amorphous Ta2O5-Sc2O3-SiO2 (molar ratio 59.6:23.9:16.5)
functional: ML-r²SCAN
remark: a learned potential made the glass
ΔE_f: -3.06 eV atom⁻¹

Ca3SnO4 [No. 11]
functional: ML-r²SCAN
static dielectric constant ε_0: 16.7

ZnNiCuF6 [No. 163], (10-12) surface, from the bulk band edges
functional: ML-HSE06
ionization potential (IP): 8.79 eV

stack of two TaNiTe5 monolayers
functional: ML-r2SCAN+rVV10
remark: this method failed a lab check
ideal work of separation: 0.347 J/m^2

SnS2 [No. 15], phosphorus dopant on a sulfur site, at the chemical potential limit most favorable to the defect
functional: ML-r2SCAN+rVV10 with HSE06 band edges
remark: further charges may be stable
defect formation enthalpy with the Fermi energy at midgap: 1.51 eV

amorphous B63Ba20Co17 oxide
functional: ML-r2SCAN+rVV10
remark: a learned potential made the glass
energy of formation: -2.59 eV atom⁻¹

LiGdSi2N4 [No. 29]
functional: ML-r²SCAN
ΔH_f: -1.42 eV atom⁻¹

Li6Mg32V3GeN10 [No. 59], (201) surface
functional: an ML model of the study of adsorption in HSE06+D4 (starting from r2SCAN+rVV10's structures)
H* adsorption energy ΔE_ads (hybrid DFT, HSE06+D4): -0.71 eV

PaFe2GaO6 [No. 146]
functional: ML-HSE06
estimated bandgap energy: 2.72 eV

GeS monolayer on a CoSi2(111) electrode
functional: ML-r2SCAN+rVV10 with HSE06 band edges
remark: this method failed a lab check
n-type Schottky barrier height: 1.29 eV

La5Os19As12 [P-62m], (10-10) surface
functional: an ML model of the study of adsorption in HSE06 (starting from r2SCAN+rVV10's structures)
E_ads(S) from HSE06: -2.49 eV

trigonal CaMg2Sb2(0001)/orthorhombic Sr2SnS4(100) heterostructure
functional: ML-r2SCAN+rVV10 with HSE06 band edges
E_v(film) - E_v(substrate): 2.66 eV